Within an ML model of the study of a defect (r²SCAN, against HSE06's band edges), Rh on Ge's site in MgGeAs2 in I-42d (remark: further charges may be stable) is found to have a defect formation energy E_f (E_F at midgap, most favorable chemical potentials) of 2.76 eV. Within ML-r²SCAN with HSE06 band edges, a Cr dopant on a Ta site (Cr_Ta) in monoclinic Mg₂TaN₃ in C2/m (remark: further charges may be stable) is found to have an acceptor level (0/-1) above E_v of 0.75 eV. Within ML-r²SCAN+U, triclinic Sr₂La₂NiTe₂O₁₂ in P1̄ (remark: without LO-TO splitting) is found to have a highest optical phonon frequency at Γ of 728 cm-1. Within ML-r²SCAN, a single yttrium impurity atom in face-centered cubic Al is found to have a dissolution energy from the elemental solute of -0.67 eV. tetragonal Li₂NiO₄ in I4₁/a was studied in ML-r²SCAN, where its high-frequency dielectric constant ε_∞ equals 6.94. dysprosium aluminum garnet (Dy₃Al₅O₁₂) was studied in ML-r²SCAN, where its m_h* equals 4.0 m0. monolayer MoTe2 on PtTe2 was studied in ML-r²SCAN+rVV10, where its W_ad (unrelaxed) equals 0.28 J/m². hexagonal Ca₂La₂O₅ in P6₃mc was studied in ML-HSE, where its predicted band-gap energy equals 4.81 eV. MnAlPdAu7 in P-3m1 was studied in ML-r²SCAN, where its formation energy per atom equals -0.22 eV atom⁻¹. Within ML-r²SCAN, hexagonal Lu₂CuAuO₄ in P6̄m2 is found to have a high-frequency dielectric constant ε_∞ of 5.09. Within ML-GGA-PBEsol, Sr7Nb5Br4 in P-3m1 is found to have a predicted band-gap energy of 0.00 eV. Within ML-HSE, orthorhombic Sr₂ScInS₅ in Cmc2₁ is found to have a predicted band-gap energy of 2.91 eV. Within ML-r²SCAN+U, rhombohedral SrTiFePbO₆ in R3̄m is found to have a ħω_p of 1.41 eV. Within ML-r²SCAN, Hf5Pt2B8 in P-3m1 is found to have a predicted band-gap energy of 0.00 eV. Within ML-DD-RSH-CAM, S on the Li site (S_Li) in monoclinic LiCuAl₂S₄ in P2₁ (remark: further charges may be stable) is found to have an acceptor level (0/-1) above E_v of 2.04 eV. The (101̄) surface plane of monoclinic Hf₄Pt₂In₅ in P2/m was studied in ML-r²SCAN, where its surface formation energy equals 1.22 J/m².